Surrogate-model predictions

P6/mmm YSi2(10-10) on I-4 Zr3Te(101)
functional: estimated r²SCAN+rVV10
work of separation W_sep: 2.5 J/m²

CaTi2O4(001)/Ca2ZnN2(001) junction
functional: estimated r²SCAN+rVV10
remark: this method failed a lab check: work of separation
work of separation W_sep: 1.3 J/m²